# Machine-learning estimates for materials that may not exist (not simulated directly)

Crystal, Symmetry, Method, Remark, Estimated E_gap [eV]
InSiS3, P-31m, ML-DFT-HSE06, -, 2.23
GaRb₃O₃, C2/m, an ML model of an optimally tuned hybrid with spin-orbit coupling, -, 5.52
ErH₆B, P3̄, ML-DFT-HSE06, 4f levels left out, 2.34
Tl₃Sc₃C₂N₂Cl₄, Cm, ML-DFT-HSE06, -, 1.98
PtHg₈Ag₁₆Ge₇O₃₂, P1, ML-DFT-HSE06, -, 1.16
TcCa₂RbH₆, Fm3̄m, ML-DFT-HSE06, -, 2.96
RaZn3O4, P3121, ML-DFT-HSE06, -, 2.91
CdCu₂GeTe₂Se₂, C2, ML-DFT-HSE06, -, 0.80